Estimated by a model fitted to DFT

Within ML-predicted HSE06, Al on B's site next to O on N's site in h-BN (P63/mmc) is found to have a binding energy (positive if they attract) (Al_B(0) + O_N(+1) → Al_B–O_N(+1)) of 1.15 eV.

A substitutional Pd dopant paired with a N interstitial in Si was studied in ML-estimated HSE06, where its binding energy (positive if they attract) (Pd_Si(0) + N_i(0) → Pd_Si–N_i(0)) equals 1.4 eV.

Within ML-r²SCAN, Fe migration by the vacancy mechanism in YOF (R-3m) (rhombohedral, on Y's site, paired with a vacancy of Y, charge -3) is found to have a migration barrier of 2.76 eV.

Within estimated HSE06, C interstitial migration in InP (2- charge state) is found to have a migration barrier of 1.33 eV.

Substitutional Si on the S site paired with a F interstitial in 2H-MoS2 was studied in ML-HSE06, where its binding energy (positive if they attract) (Si_S(0) + F_i(-1) + h⁺ → Si_S–F_i(0)) equals 0.82 eV.

Ta migration by the interstitial mechanism in Al2O3 (C2/m) (θ-phase, charge +1) was studied in ML-predicted r²SCAN, where its migration barrier equals 0.83 eV.

Substitutional Al on the Si site paired with a native O interstitial in alpha-quartz SiO2 (No. 154) was studied in ML-estimated HSE06, where its binding energy (positive if they attract) (Al_Si(0) + O_i(+1) → Al_Si–O_i(+1)) equals 1.71 eV.

Within ML-predicted r²SCAN, Ar interstitial migration in tetragonal ZrO2 (neutral charge state) is found to have a migration barrier of 1.31 eV.

Within estimated HSE06, Ca on Sc's site next to O on Sc's site in cubic Sc2O3 (Ia-3) is found to have a binding energy (positive if they attract) (Ca_Sc(0) + O_Sc(+2) → Ca_Sc–O_Sc(+2)) of 1.02 eV.

Substitutional Hf on the Cu site paired with substitutional La on the Cu site in Cu2O (No. 224) was studied in ML-HSE06 (remark: shallow levels aren't counted), where its transition level above valence band (+3/+2) equals 0.64 eV.

Within ML-HSE06, substitutional W on the Hf site paired with a Li interstitial in baddeleyite-type HfO2 is found to have a binding energy (positive if they attract) (W_Hf(+2) + Li_i(+1) → W_Hf–Li_i(+3)) of -0.2 eV.

Within ML-HSE06, substitutional Ge on the Si site paired with substitutional Zn on the C site in 4H-SiC (No. 186) is found to have a binding energy (positive if they attract) (Ge_Si(0) + Zn_C(+1) → Ge_Si–Zn_C(+1)) of 0.19 eV.

Within ML-estimated HSE06, substitutional Be on the Zr site paired with substitutional C on the Hf site in ordered Hf0.5Zr0.5O2 (No. 7) (ordered alloy phase) (remark: shallow levels aren't counted) is found to have a transition level above valence band (-4/-6) of 5.32 eV.

Substitutional C on the Ga site paired with substitutional In on the Ga site in GaAs was studied in estimated HSE06, where its binding energy (positive if they attract) (between neutral defects) equals 0.16 eV.

Substitutional Ca on the Ga site paired with substitutional Sc on the Ga site in GaN was studied in ML-HSE06, where its binding energy (positive if they attract) (Fermi level at mid-gap) equals 0 eV.

Within ML-predicted HSE06, substitutional N on the O site paired with a Cr interstitial in β-Ga2O3 (remark: shallow levels aren't counted) is found to have a transition level above valence band (+1/0) of 3.53 eV.

La interstitial migration in ZnSe (3+ charge state) was studied in surrogate r²SCAN, where its migration barrier equals 1.25 eV.

Cr interstitial migration in diamond-cubic C (1+ charge state) was studied in estimated r²SCAN, where its migration barrier equals 1.92 eV.

Within surrogate r²SCAN, vacancy-mediated W diffusion on the Ru sublattice in Ru is found to have a migration barrier of 2.45 eV.

Na interstitial migration in MgO (1+ charge state) was studied in estimated r²SCAN, where its migration barrier equals 1.03 eV.

Mo interstitial migration in rutile TiO2 (6+ charge state) was studied in estimated r²SCAN, where its migration barrier equals 1.24 eV.

Substitutional Te on the O site paired with substitutional Zr on the In site in bixbyite In2O3 (No. 206) was studied in estimated HSE06, where its binding energy (positive if they attract) (between neutral defects) equals 0.04 eV.

Within ML-estimated HSE06, substitutional S on the O site paired with substitutional Se on the O site in alpha-quartz GeO2 is found to have a binding energy (positive if they attract) (S_O(0) + Se_O(0) → S_O–Se_O(0)) of 0.2 eV.

Mn on Al's site next to a vacancy of Al in wurtzite AlN (P63mc) was studied in surrogate HSE06, where its binding energy (positive if they attract) (Mn_Al(+1) + v_Al(+1) → Mn_Al–v_Al(+2)) equals 0.38 eV.